# Learned estimates of DFT results for known or invented materials (not calculations)

ML-r²SCAN+rVV10 run on Sr4GeS5 (I4) finished: estimated band gap = 2.6 eV
ML-r²SCAN, quasi-harmonic to first order run on TaNiAl (Pnma) finished: mean linear thermal expansion at 300 K by r2SCAN = 8 10⁻⁶/K
ML-r²SCAN+rVV10 run on Ba5Rb2Cl2 (Cmce) finished: bulk modulus = 10 GPa
ML-r²SCAN run on Ca2Ga2O7 (C2/c) finished: formation energy = -2.1 eV/atom
ML-HSE06 + SOC run on Si1−xGex (x = 0.71875)/Si1−xGex (x = 0.21875) interface on Si0.875Ge0.125(001) (remark: this method failed a lab check) finished: hole barrier from the first layer into the second = 0.5 eV
ML-r²SCAN run on Tl4Cr9As6S18 (P-31m) finished: plasma frequency = 1.1 eV
ML-r²SCAN+rVV10 run on a-Mo59Hf41 (density 2.791 g/cm³) (remark: a learned potential made the glass) finished: Young's modulus = 155 GPa
ML-r²SCAN+rVV10 with HSE06 band edges run on germanium selenide (100) [Pnma]/Ba2OTe(001) [P4/nmm] heterojunction finished: valence offset (film less substrate) = 0.3 eV